Estimated by a model fitted to DFT

Q: What does ML-HSE06 give for an extra, interstitial Cr atom beside O substituting for C in diamond (C) (remark: shallow levels aren't counted)?
A: The 0/-1 level below the conduction band minimum is 1.32 eV.

Q: What does ML-estimated HSE06 hybrid DFT give for the complex formed by a substitutional Zn atom and the vanadium interstitial in Si (remark: shallow levels aren't counted)?
A: The (0/+) donor level above the valence band is 0.44 eV.